Machine-learning estimates, not calculations

Formula; Theory; Remark; Result
cubic C (111) grown on CrVO4-type InVO4 (010); ML-predicted r²SCAN+rVV10; -; work of interfacial separation 2.31 J m⁻²
R-3m Ti5Al2C3(0001) on P6/mmm YGa2(10-11); ML-predicted r²SCAN+rVV10; -; work of interfacial separation 3.13 J m⁻²
face-centered cubic Pt (100) grown on antifluorite Rh2P (110); ML-predicted r²SCAN+rVV10; -; work of interfacial separation 3.92 J m⁻²
Pm-3m RuAl(100) on Pm-3m Sr3BiN(110); ML-predicted r²SCAN+rVV10; this method failed a lab check: work of separation; work of interfacial separation 2.26 J m⁻²
β-gallia-structured Ga2O3 (100) with a Cu3Au (111) overlayer; ML-predicted r²SCAN+rVV10; this method failed a lab check: a work of adhesion's change between two substrates; work of separation (WoS) 0.75 J m⁻²
cubic RuS2 (100) grown on hexagonal WS2 (0001); ML-predicted r²SCAN+rVV10; -; work of interfacial separation 0.38 J m⁻²
tetragonal Sn (100) grown on NaCl-type TbTe (100); ML-predicted r²SCAN+rVV10; -; work of interfacial separation 0.94 J m⁻²
Cmcm BaPdS2(010) on P63mc InN(10-10); ML-predicted r²SCAN+rVV10; -; work of interfacial separation 1.55 J m⁻²
cubic HoTl (100) grown on cubic HfRu (100); ML-predicted r²SCAN+rVV10; -; work of interfacial separation 4.04 J m⁻²
Fm-3m CaS(100) on P4/nmm Ba2OTe(001); ML-predicted r²SCAN+rVV10; -; work of interfacial separation 0.34 J m⁻²
P21/m Ir4Si5(10-1) on Fd-3m C(110); ML-predicted r²SCAN+rVV10; this method failed a lab check: work of separation; work of interfacial separation 3.73 J m⁻²
Mo2N (101) with a Ba (110) overlayer; ML-predicted r²SCAN+rVV10; this method has passed no lab check, and failed one on pairs that react; work of separation (WoS) 2.37 J m⁻²